Surrogate-model predictions

cubic SnF₃(100) on cubic ScNiSb(100) by estimated r2SCAN+rVV10 → interfacial work of separation 0.91 J/m²
hexagonal ScB₂(112̄0) on tetragonal TiSb₂(101) by estimated r2SCAN+rVV10 → interfacial work of separation 2.25 J/m²